CaGa2Cl8 (space group P-31c) was studied in ML-r²SCAN+rVV10, where its electron band mass equals 0.63 m0.

the AlInAs2 (100) [zincblende (110)]/PtGe2 (101) interface was studied in ML-r²SCAN+rVV10 (remark: this method failed a lab check), where its work of separation equals 1.44 J/m².

monolayer h-BN in contact with IrTe2 was studied in ML-r²SCAN+rVV10, where its rigid work of separation equals 0.25 J/m².

amorphous Co50Ta31Ge19 was studied in ML-r2SCAN meta-GGA (remark: a learned potential made the glass), where its mass density ρm equals 12.19 g/cm^3.

Ba3Nb2TeO9 (space group P-3m1) was studied in ML-r²SCAN+U (remark: without LO-TO splitting), where its ω_max(Γ) equals 768 cm^-1.

Within ML-r²SCAN+U, NiPt(BO3)2 (space group R-3) (remark: without LO-TO splitting) is found to have an ω_max(Γ) of 1271 cm^-1.

Within ML-r2SCAN meta-GGA, Ti6O11(OK)2 (space group C2/m) is found to have a modulus of rigidity (G) of 52 GPa.

BaEu2Tl6In4 (space group P2/m) was studied in ML-r2SCAN meta-GGA, where its bulk resistivity at room temperature equals 63 micro-ohm cm.